| formula | space group | theory | remark | result |
|---|---|---|---|---|
| Ag2SiS3 (001)/hafnium disulfide (0001) | - | ML-r2SCAN+rVV10 with HSE06 band edges | - | Ev(Ag2SiS3) - Ev(HfS2) 0.88 eV |
| cubic BiNiMg | #216 | ML-r2SCAN meta-GGA | - | free-carrier plasma frequency 5.73 eV |
| rhombohedral Al64Pt(10-11) slab | #166 | ML-r2SCAN meta-GGA | - | surface energy per unit area 0.95 J m-2 |
| Nb3B2 | P4/mbm | ML-DFT (PBEsol) | - | estimated band gap 0.00 eV |
| strontium monosilicide/diamond (001) metal-semiconductor junction | - | ML-r2SCAN with HSE06 band edges | this method failed a lab check | n-type SBH 4.09 eV |
| K2MgH4 (001)/monoclinic HZO (102) [ferroelectric hafnia (210)] | - | ML-r2SCAN+rVV10 with HSE06 band edges | - | Ev(K2MgH4) - Ev(HfZrO4) 1.20 eV |
| triclinic PbMoLa2O6 | #2 | ML-r2SCAN+U | - | shear modulus μ 39.3 GPa |
| VPt/β-Ga2O3 (100) metal-semiconductor junction | - | ML-r2SCAN meta-GGA | - | interfacial energy per unit area (γ_int) 0.47 J m-2 |
| tetragonal Sn4Mg3HBr12Cl | #137 | ML-HSE06 hybrid DFT | - | estimated band gap 3.07 eV |
| amorphous Ge26Sb14Se60 | - | ML-r2SCAN+rVV10 | a learned potential made the glass | energy of formation -0.18 eV per atom |
| rhombohedral BrCOF6 | #146 | ML-HSE06 hybrid DFT | - | estimated band gap 3.86 eV |
| trigonal Ba3Si6O9N4 | #143 | ML-HSE06 hybrid DFT | - | estimated band gap 5.95 eV |